# Neural-network predictions for real and hypothetical materials

ML-r2SCAN predicts that the lanthanum silicide La2Si7 [R-3m] has an elastic constant (C13) of 52 GPa.
ML-r2SCAN+rVV10 gives Y4IrTe2Se [P2/m] an elastic constant (C13) of 50 GPa.
ML-r2SCAN predicts that the Mo-Co-Ir compound Mo2CoIr [I4/mmm] has an elastic constant (C13) of 201 GPa.
ML-r2SCAN+rVV10 predicts that the lead aluminum sulfide PbAl2S4 [Cccm] has an elastic constant (C13) of 24 GPa.
ML-r2SCAN gives Cr15P10IrPt [P6_3/mmc] an elastic constant (C13) of 59 GPa.
ML-r2SCAN predicts that the Zr-Ti-Ga compound Zr3Ti2Ga6 [Pnma] has an elastic constant (C13) of 59 GPa.
ML-r2SCAN+rVV10 gives NH4BSbO4F [Cc] an elastic constant (C13) of 28 GPa.
ML-r2SCAN predicts that the scandium hafnium germanide ScHf2Ge3 [Pnma] has an elastic constant (C13) of 70 GPa.
ML-r2SCAN predicts that Ag2HfSe2P [C2/m] has an elastic constant (C13) of 47 GPa.
ML-PBEsol+U predicts that the yttrium iridium vanadium oxide YIrVO6 [P312] has an elastic constant (C13) of 126 GPa.
ML-r2SCAN gives Mn3ZnCr8Co3Rh [Pc] an elastic constant (C13) of 53 GPa.
ML-r2SCAN predicts that CsB3Se5 [P21] has an elastic constant (C13) of 9 GPa.
ML-r2SCAN gives the iron bismuth fluoride Fe2BiF6 [Pmn2_1] an elastic constant (C13) of 57 GPa.
ML-r2SCAN predicts that the Ca-Sr-Mg compound CaSr6Mg5 [P-3m1] has an elastic constant (C13) of 6 GPa.
ML-r2SCAN predicts that the Ca-Mg-Ga-Ir compound Ca6Mg2Ga2Ir3 [P2_1/m] has an elastic constant (C13) of 29 GPa.
ML-r2SCAN predicts that the Sr-Pd-Ir compound Sr3Pd4Ir4 [Immm] has an elastic constant (C13) of 91 GPa.